strontium calcium chromium nitride (Sr$_7$Ca$_{14}$CrN$_{15}$) (space group R3, No. 146), point defect V$_\text{N}^{×}$, under nitrogen-rich conditions by ML-DFT (r2SCAN) -> defect formation energy (no ionic relaxation) 2.83 eV